These calculated values have been blurred a little, so none is exact

Crystal	Symmetry	System	Theory	Result
4H-SiC	-	P(C)–Cl(C) center	approximate HSE06	transition level above valence band (0/-1) 2.92 eV
alpha-Al2O3	R-3c	Ca on Al's site next to Zr on Al's site	approximate HSE06	binding energy (positive if they attract) (between neutral defects) 6.27 eV
Ga2O3	C2/m	Pd migration by the interstitial mechanism, β-phase, charge 0	approximate r²SCAN	migration barrier (along [0 1 0]) 0.47 eV